Crystal & Space group & Case & Theory & Ionization energy [eV] \\
\hline
Ba7Li2Sn2B6O21 & R-3 & (31-42) surface, from the bulk band edges & ML-DFT-r2SCAN & 5.39 \\
IrZnF₆ & R3̄ & (21̄1̄6) surface plane, from the bulk band edges & ML-r²SCAN+U & 7.98 \\
Sn₂KCs₂GeAs₃ & C2/m & (131̄) surface plane, from the bulk band edges & ML-DFT-r2SCAN & 3.21 \\
CdGeSnO₄ & P2₁/m & (001) surface plane, from the bulk band edges & ML-DFT-HSE06 & 5.88 \\
TiAgLa₃S₇ & P6₃ & (112̄0) surface plane, from the bulk band edges & ML-DFT-r2SCAN & 4.35 \\
magnesium zirconate & R3c & (202̄5) surface plane, from the bulk band edges & ML-DFT-HSE06 & 7.70 \\
aeschynite-type WFeYO₆ & - & (100) surface plane, from the bulk band edges & ML-DFT-r2SCAN & 7.38 \\
B₂O₂S & P2₁ & (201̄) surface plane, from the bulk band edges & ML-DFT-HSE06 & 7.56 \\
KCu4AsS4 & P21 & (10-1) surface, from the bulk band edges & ML-DFT-HSE06 & 5.08 \\
VKZnF₆ & C2 & (001) surface plane, from the bulk band edges & ML-DFT-HSE06 & 5.80 \\
lithium perchlorate & Cmcm & (010) surface plane, from the bulk band edges & ML-DFT-HSE06 & 9.66 \\
MgAl4O7 & Pmn21 & (010) surface, from the bulk band edges & ML-DFT-HSE06 & 9.16 \\
C₁₇H₁₀Br₂O₄S & P1̄ & (100) surface plane, from the bulk band edges & ML-r²SCAN+rVV10 & 5.80 \\
Rb2Na2P2Se6 & C2/m & (111) surface, from the bulk band edges & ML-DFT-HSE06 & 5.04 \\
Fe₂Ca₃O₆ & I4/mmm & (103) surface plane, from the bulk band edges & ML-DFT-HSE06 & 4.64 \\
CrGePb₂O₆ & I4₁/amd & (103) surface plane, from the bulk band edges & ML-DFT-r2SCAN & 5.20 \\